Estimates for ideal, clean interfaces

SrS(100) (Fm-3m) with a MnTe(0001) (P6<sub>3</sub>/mmc) overlayer by ML-r2SCAN+rVV10 → work of separation 0.31 J/m²
ZnO(11-20) (P6<sub>3</sub>mc) with a WC(10-11) (P-6m2) overlayer by ML-r2SCAN+rVV10 (remark: this method failed a lab check: work of separation) → work of separation 3.07 J/m²
LaH<sub>2</sub>(110) (Fm-3m) with a Sn(101) (I4<sub>1</sub>/amd) overlayer by ML-r2SCAN+rVV10 → work of separation 1.35 J/m²
SrNiF<sub>6</sub>(11-20) (R-3m) with a RuO<sub>2</sub>(100) (P4<sub>2</sub>/mnm) overlayer by ML-r2SCAN+rVV10 (remark: this method failed a lab check: work of separation) → work of separation 0.87 J/m²
ZrSe<sub>3</sub>(001) (P2<sub>1</sub>/m) with a Fe(100) (Im-3m) overlayer by ML-r2SCAN+rVV10 (remark: this method failed a lab check: work of separation) → work of separation 1.69 J/m²
Ir(110) (Fm-3m) with a Nb<sub>3</sub>B<sub>4</sub>(001) (Immm) overlayer by ML-r2SCAN+rVV10 → work of separation 5.46 J/m²
Ti(10-10) (P6<sub>3</sub>/mmc) with a LiTl(111) (Pm-3m) overlayer by ML-r2SCAN+rVV10 → work of separation 2.28 J/m²
P-3m1 Ta2C(10-10) on Pnnm PtGe2(101) by ML-r2SCAN+rVV10 → work of separation 4.04 J/m²
P-3m1 ZrTe2(0001) on F-43m NiMnSb(110) by ML-r2SCAN+rVV10 → work of separation 0.7 J/m²
Ta<sub>6</sub>S(100) (C2/c) with a Cu<sub>2</sub>SnTe<sub>3</sub>(010) (Imm2) overlayer by ML-r2SCAN+rVV10 → work of separation 2.12 J/m²
LaAlO<sub>3</sub>(01-12) (R-3c) with a ZrW<sub>2</sub>(100) (Fd-3m) overlayer by ML-r2SCAN+rVV10 (remark: this method failed a lab check: work of separation) → work of separation 2.84 J/m²
Sb<sub>2</sub>S<sub>3</sub>(100) (Pnma) with a K<sub>3</sub>Sb(10-10) (P6<sub>3</sub>/mmc) overlayer by ML-r2SCAN+rVV10 → work of separation 0.5 J/m²
CsBr(100) (Pm-3m) with an Al(110) (Fm-3m) overlayer by ML-r2SCAN+rVV10 (remark: this method failed a lab check: work of separation) → work of separation 0.29 J/m²
MnPt(001) (P4/mmm) with a Hf<sub>2</sub>Ge(211) (I4/mcm) overlayer by ML-r2SCAN+rVV10 → work of separation 3.61 J/m²
Nb(110) (Im-3m) with a LaPt<sub>2</sub>(110) (Fd-3m) overlayer by ML-r2SCAN+rVV10 → work of separation 3.61 J/m²
ScF<sub>3</sub>(110) (Pm-3m) with a SrPd<sub>2</sub>(100) (Fd-3m) overlayer by ML-r2SCAN+rVV10 (remark: this method failed a lab check: work of separation) → work of separation 0.67 J/m²